These calculated values have been blurred a little, so none is exact.

As for the F-vacancy pair (FO–VO) in argutite (GeO₂), the minimum energy found with respect to the nearest pair for charge +3 and defect–defect distance 3.82 Å with approximate r2SCAN comes out at 1.1 eV.
Property: minimum energy found with respect to the nearest pair for charge +1 and defect–defect distance 4.56 Å; system: Hf on Zr's site next to Ta on Zr's site in monoclinic ZrO2 (P21/c); approximate r2SCAN value: about -0.1 eV.
Estimated minimum energy found with respect to the nearest pair for charge +3 and defect–defect distance 5.37 Å for the F-vacancy pair (FO–VO) in rhombohedral perovskite LaAlO₃ (approximate r2SCAN): -0.12 eV.
The minimum energy found with respect to the nearest pair for charge 0 and defect–defect distance 4.84 Å for an oxygen–strontium divacancy (VO–VSr) in tetragonal SrTiO₃ (I4/mcm) (remark: sensitive to the host's soft mode; the perfect host can distort, which the reference lacks), according to approximate r2SCAN, is about 0.07 eV.
Estimated minimum energy found with respect to the nearest pair for charge +3 and defect–defect distance 4.56 Å for the F-vacancy pair (FO–VO) in rhombohedral LaAlO₃ (R3̄c) (approximate r2SCAN): 0.2 eV.
Next is As on Si's site next to Pt on Si's site in diamond cubic Si (Fd-3m), where approximate r2SCAN puts the minimum energy found with respect to the nearest pair for charge -1 and defect–defect distance 5.45 Å at 0.7 eV.
Applied to the Ga-P pair (GaGe–PGe) in Ge-I, approximate r2SCAN gives the minimum energy found with respect to the nearest pair for charge 0 and defect–defect distance 4.01 Å as 0.3 eV.
For the P-Ti pair (PC–TiSi) in 4H-SiC, the approximate r2SCAN minimum energy found with respect to the nearest pair for charge +1 and defect–defect distance 3.61 Å is 0.39 eV.
